Estimates, from a fitted model

# ML-estimated electron affinity E_A [electron volts]; ML-estimated formation energy [eV/atom]; ML-estimated thermal conductivity [W/(m K)]
Cd2 O1 4.19 -0.73 13.5
Hf0.75Ru0.25S1.95 5.31 -1.43 3.87
TlClS2 3.62 -0.43 0.70
Ba1 Hg4 Se1 Te4 3.95 -0.56 0.283
Ba1 In1 Sb3 3.50 -0.58 0.91
Cs2Se0.4S0.6 0.41 -1.28 0.64
CsRb2Sb0.25P0.75 0.68 -0.42 0.499
TeF0.2O1.8 2.82 -1.22 1.43
As3 Ga13 Sb10 4.23 -0.25 10.5
CH5N2SnCl3 (space group Pm-3m, cubic) 3.42 -0.48 1.05
Bi0.2Sb0.8Br3.23 (space group P63/mcm, hexagonal) 3.78 -0.63 0.364
Cs1 Pd1 (space group Pm-3m, cubic) 1.55 -0.05 3.19
SnSe2.82O0.18 4.62 -0.36 0.86
Rb2BaZn2C8N8 1.24 -0.19 1.70
Au1 I3 4.72 -0.06 0.71
I13 Sr2 Tm3 2.94 -1.66 0.57
sulphur monoxide 3.61 -0.85 4.33
Te0.84Se0.16 4.76 -0.04 1.29
scandium(III) bromide 3.78 -1.99 1.70
BaY4Te3S4 3.20 -2.12 1.41
Co2 Eu1 Ge1 S4 (space group P31, trigonal) 4.22 -0.97 1.90
Cs1 Ga1 1.26 -0.22 1.18
CH5N2O3Sn 2.82 -0.78 1.31
Co3 Dy2 S6 4.47 -1.29 2.43